Neither calculated nor measured, every value below is a machine-learned model's estimate of what the named method would find. Some random noise has been added.

Modelling Si containing a single C interstitial attached to the vacancy-dopant cluster GaV (remark: all defects neutral) with estimated HSE06, one finds that the stepwise interstitial binding energy is 5.91 eV.
Next is interstitial Hf at the interface of amorphous SnO2 on Si(001) (remark: an idealized interface; a learned potential made the glass), where estimated r2SCAN puts the segregation energy (dopant energy at the best interface site minus that inside the semiconductor) at -6.4 eV.
This section concerns interstitial Ag directly beside C at a site normally held by Ge in germanium (remark: all defects neutral), whose binding energy in estimated HSE06 is -0.12 eV.
Method: estimated r2SCAN+rVV10; property: work of adhesion (energy per area to part the interface into relaxed surfaces, leaving the impurity where the energy is lower); structure: an interface holding 6.2 atoms/nm² of H between Re(0001) and AlN(11-20) (wurtzite structure) (remark: this method failed its lab check); value: 1.87 J/m2.
[estimated r2SCAN] The interfacial segregation energy for ScRh3 on Si(110) with O at an interstitial site at the interface (remark: an idealized interface) is -0.6 eV.
For Ge substituting for Si placed at the Sb (arsenic type)-on-Si(111) interface (remark: an idealized interface), the estimated r2SCAN minimum segregation energy (interface minus semiconductor interior, at the most favourable site) is about -0.4 eV.
As for the Cu-on-Ge substitution in the first coordination shell of a single vanadium interstitial in SiGe, ordered as zinc blende (the real alloy is random), the complex binding energy (sum of the two neutral formation energies minus that of the neutral pair) with estimated HSE06 comes out at about 2.5 eV.
The relaxed adhesion energy (work per area to split the interface, minimized over which surface keeps the impurity) for Mo(110)/Sr-ended SrHfO3(010) (orthorhombic perovskite structure) with 3.0e14 N atoms per square centimetre between film and substrate (remark: not checked against measurements), according to estimated r2SCAN, is about 0.5 J/m².
Within the estimated HSE06 approximation, the defect-pair binding energy (all species neutral, positive for attraction) for an interstitial Zr atom adjacent to an extra O atom between lattice sites in zinc-blende AlAs takes the value about 2.4 eV.
The solute segregation energy (energy with the dopant at its preferred interface site less that with it in the semiconductor) that estimated r2SCAN assigns to one As atom in place of a host Si atom at the interface of Si(001) with an overlayer of HfNi2Si2 (remark: an idealized interface) is -0.48 eV.
For the binding energy (drop in energy from two distant neutral defects to one neutral pair) for SiGe, ordered as zinc blende (the real alloy is random) with the Li interstitial sitting right next to the Co interstitial, the estimated HSE06 value is about 1.0 eV.
Here the minimum segregation energy (interface minus semiconductor interior, at the most favourable site) for the Co_i defect at the buried interface of Nb2Se3-covered Si(110) (remark: an idealized interface) is given by estimated r2SCAN as -1.12 eV.
For a complex of an interstitial Pt atom and a single Sc interstitial at nearest-neighbour separation in wurtzite AlN (remark: all defects neutral), the defect-defect binding energy expected from estimated HSE06 is about 2.27 eV.
Here the relaxed adhesion energy (work per area to split the interface, minimized over which surface keeps the impurity) for the NiAl(110)/ζ-Fe2N-type Mo2C(111) interface with 1.1e15 atoms/cm² of N (remark: not checked against measurements) is given by estimated r2SCAN as 1.9 J/m².
Question: For interstitial N where Ca5Ge3 meets Ge(001) (remark: an idealized interface), what is the segregation energy (negative when the best interface site is more stable than a site inside the semiconductor) in estimated r2SCAN? Answer: -4.08 eV.
According to estimated r2SCAN, the solute segregation energy (energy with the dopant at its preferred interface site less that with it in the semiconductor) for P at a site normally held by Si at the junction of amorphous Si0.7Ge0.3O2 and Si(001) (remark: an idealized interface; a learned potential made the glass) equals -0.8 eV.
